Estimated by a model fitted to DFT

crystal; case; functional; remark; transition level below conduction band (+3/+2) [eV]
ferroelectric orthorhombic hafnium dioxide; complex formed by Re incorporated on the Hf sublattice and H in an interstitial position; surrogate HSE06 hybrid DFT; shallow levels aren't counted; 3.61